Surrogate-model predictions

ML-predicted r2SCAN+rVV10 gives P-3m1 Ba5Nb4O15(0001) on R-3 ZnTiO3(0001) a W<sub>sep</sub> of 1.26 J/m².
ML-predicted r2SCAN+rVV10 gives YPd<sub>3</sub>(100) (Pm-3m) on top of NdSe(100) (Fm-3m) a W<sub>sep</sub> of 2.54 J/m².
ML-predicted r2SCAN+rVV10 predicts that V<sub>2</sub>AlC(0001) (P6<sub>3</sub>/mmc) on top of TaSi<sub>2</sub>(0001) (P6<sub>4</sub>22) has a W<sub>sep</sub> of 5.96 J/m².
ML-predicted r2SCAN+rVV10 gives P4/nmm PaAs2(001) on Pm-3m CsHgF3(100) (remark: this method failed a lab check: work of separation) a W<sub>sep</sub> of 2.65 J/m².